Ba6PtSn5O18 [P3m1], at 300 K; ML-r²SCAN; phonon frequency at which cumulative κ_lat reaches 50% of the total: 55.0 cm-1
Cs3AsSe3 [P213], at 300 K; ML-r2SCAN+rVV10; phonon frequency at which cumulative κ_lat reaches 50% of the total: 17.0 cm-1
WIn₃N₅ [P1̄], T = 300 K; ML-r²SCAN; phonon frequency at which cumulative κ_lat reaches 50% of the total: 47.8 cm-1
ordered MgSe₀.₈S₀.₂ [I4̄m2], T = 300 K; ML-r2SCAN+rVV10; phonon frequency at which cumulative κ_lat reaches 50% of the total: 51.5 cm-1
Ba2NbAlO6 [R3], at 300 K; ML-r2SCAN+U; phonon frequency at which cumulative κ_lat reaches 50% of the total: 59.5 cm-1
K2CaZrCO6 [P-1], at 300 K; ML-r²SCAN; phonon frequency at which cumulative κ_lat reaches 50% of the total: 62.5 cm-1
Cu₇MnY₇K₇Se₂₂ [I4̄2d], T = 300 K; ML-r2SCAN+rVV10; phonon frequency at which cumulative κ_lat reaches 50% of the total: 29.2 cm-1
Ba₇SnB₆Se₁₈ [R3̄], T = 300 K; ML-r²SCAN; phonon frequency at which cumulative κ_lat reaches 50% of the total: 23.8 cm-1
LiHoW2O8 [P2/c], at 300 K; ML-r²SCAN; phonon frequency at which cumulative κ_lat reaches 50% of the total: 56.7 cm-1
CuMg₃F₁₆ [Fmm2], T = 300 K; ML-r²SCAN; phonon frequency at which cumulative κ_lat reaches 50% of the total: 53.6 cm-1
CoInRbH₆ [F4̄3m], T = 300 K; ML-r²SCAN; phonon frequency at which cumulative κ_lat reaches 50% of the total: 48.4 cm-1
perrierite-type Ti₅Sr₄Si₄O₂₂ [C2/m], T = 300 K; ML-r²SCAN; phonon frequency at which cumulative κ_lat reaches 50% of the total: 72.0 cm-1
Ba₁₂Te₉SeS₂ [P4̄3m], T = 300 K; ML-r2SCAN+rVV10; phonon frequency at which cumulative κ_lat reaches 50% of the total: 34.3 cm-1
Ni₃Se₄O₁₀Br₂ [C2/m], T = 300 K; ML-r2SCAN+U; phonon frequency at which cumulative κ_lat reaches 50% of the total: 40.3 cm-1
SnMnTa₂CaO₁₀ [P312], T = 300 K; ML-r²SCAN; phonon frequency at which cumulative κ_lat reaches 50% of the total: 57.0 cm-1
AgTmS₂ [P2₁2₁2₁], T = 300 K; ML-r²SCAN; phonon frequency at which cumulative κ_lat reaches 50% of the total: 26.2 cm-1
Sb2SeS2 [Pnma], at 300 K; ML-r2SCAN+rVV10; phonon frequency at which cumulative κ_lat reaches 50% of the total: 34.6 cm-1
V₄SrRb₂O₁₂ [P4/nbm], T = 300 K; ML-r²SCAN; phonon frequency at which cumulative κ_lat reaches 50% of the total: 55.3 cm-1
TmAgSe2 [P212121], at 300 K; ML-r²SCAN; phonon frequency at which cumulative κ_lat reaches 50% of the total: 21.9 cm-1
Sr2Tm2Zr7Al2O22 [R-3], at 300 K; ML-r²SCAN; phonon frequency at which cumulative κ_lat reaches 50% of the total: 57.8 cm-1
UB6O12 [P21/c], at 300 K; ML-r²SCAN; phonon frequency at which cumulative κ_lat reaches 50% of the total: 52.2 cm-1
Zn₃K₂Te₄ [Ibam], T = 300 K; ML-r2SCAN+rVV10; phonon frequency at which cumulative κ_lat reaches 50% of the total: 25.8 cm-1
TeZrF₆ [P3̄1c], T = 300 K; ML-r²SCAN; phonon frequency at which cumulative κ_lat reaches 50% of the total: 39.1 cm-1
BaPt4Sb6 [C2/c], at 300 K; ML-r²SCAN; phonon frequency at which cumulative κ_lat reaches 50% of the total: 37.2 cm-1